Rough figures, taken from calculations and perturbed at random

1. HfO2 in Pca21, nearest-neighbor pair of Y in place of one Hf atom and substitutional C on the O sublattice: approximate HSE06 binding energy (attraction positive) for C_O(-2) + Y_Hf(-1) → C_O–Y_Hf(-3) -1.37 eV
2. 4H-SiC, 1NN complex of the Sc-on-Si substitution with Si at a site normally held by C: approximate HSE06 (remark: Sc_Si–Si_C(+4) may not be converged) pair binding energy (Sc_Si(0) + Si_C(+1) + 3 h⁺ → Sc_Si–Si_C(+4)) 3.84 eV
3. zircon-type HfSiO4, nitrogen on the oxygen site next to a hydrogen atom at an interstitial site: approximate HSE06 ε(+2/0) − E_V 1.85 eV
4. alpha-Al2O3 in R-3c, nearest-neighbor pair of substitutional Hf on the Al sublattice and C replacing an Al atom: approximate HSE06 (remark: C_Al–Hf_Al(-3) has rearranged away from the named sites; the host may rearrange around C_Al–Hf_Al(-3); C_Al–Hf_Al(-4) can rearrange into a lower defect; C_Al–Hf_Al(-4) has rearranged away from the named sites; the host may rearrange around C_Al–Hf_Al(-4); C_Al–Hf_Al(-4) may not be converged) -3/-4 level, VBM-referenced 6.18 eV
5. AlN in P63mc, Be on interstitial sites with charge +2, wurtzite: approximate r2SCAN (remark: The lowest form's or the saddle's largest moves, in the smaller cell and then in HSE06, add up to over 0.8 Å, so HSE06's value is less sure) energy barrier for diffusion (excluding formation) (within the (0 0 1) plane) 1.01 eV
6. bixbyite In2O3, Ca in place of one In atom: approximate HSE06 (remark: the host may rearrange around Ca_In(+1)) ε(+1/0) referenced to the valence band edge 0.61 eV
7. monoclinic ZrO2, Ge at a Zr site next to a Sc atom occupying a Zr site: approximate HSE06 binding energy of the complex formed via Ge_Zr(0) + Sc_Zr(-1) → Ge_Zr–Sc_Zr(-1) 0.14 eV
8. β-Si3N4, first-neighbour pair formed by the Si_N substitutional defect and substitutional Ti on the Si site: approximate HSE06 (remark: some electrons of Si_N–Ti_Si(-3) may be the host's own; some electrons of Si_N–Ti_Si(-4) may be the host's own; Si_N–Ti_Si(-4) may not be converged) -3/-4 level relative to the VBM 6.01 eV
9. Ga2O3 in C2/m, interstitial Cu atoms in the +1 charge state, β-phase: approximate HSE06 migration energy (along [0 1 0]) 0.03 eV
10. rhombohedral LaAlO3, complex of substitutional Mg on the Al sublattice and Sr at a La site: approximate HSE06 charge-conserving binding energy for Mg_Al(0) + Sr_La(0) → Mg_Al–Sr_La(0) 0.74 eV
11. TiC in Fm-3m, Mn migration by the vacancy mechanism, rock-salt, on Ti's site, paired with a vacancy of Ti: approximate r2SCAN (remark: The search reached its limit of time before it had tried every likely hop, so a lower path is likelier than usual; The C atoms round a vacancy of Ti can bond to each other in many ways, of which a search meets only some) activation energy for migration (in all three dimensions) 5.9 eV
12. zinc-blende InP, S on the P sublattice directly beside the P monovacancy: approximate HSE06 (remark: the host may rearrange around S_P–v_P(0)) neutral-state association energy 0.76 eV
13. InGaZnO4 in P2/m, N interstitial in the +3 charge state, ordered crystalline: approximate HSE06 migration barrier (along [0 1 0]) 1.08 eV
14. NiSi2 in Fm-3m, Zr_Ni bound to a nearest-neighbour Ni vacancy, fluorite-type: approximate r2SCAN (remark: In r2SCAN the search met a form with two or more host atoms on other elements' sites, 2.4 eV under the path's top; The r2SCAN search in 96 sites also met a path whose top is at only about 3.2 eV) migration barrier (at least along [0 1 1]) 3.69 eV
15. hexagonal La2O3, Hf on La's site next to Si on La's site: approximate HSE06 (remark: the host may rearrange around Hf_La–Si_La(0); Hf_La–Si_La(-2) has rearranged away from the named sites; the host may rearrange around Hf_La–Si_La(-2)) thermodynamic 0/-2 level above the valence band 5.66 eV
16. α-quartz SiO2, single P atom replacing Si adjacent to S at a site normally held by O: approximate HSE06 binding energy of the complex formed via P_Si(+1) + S_O(+1) → P_Si–S_O(+2) -1.33 eV